Estimated by a model fitted to DFT

Within surrogate DFT-HSE06, a Be–Sn defect pair (Be(Al)–Sn(Al)) in corundum (Al2O3) is found to have a complex binding energy (positive if bound) for neutral pair from neutral constituents of 5.53 eV.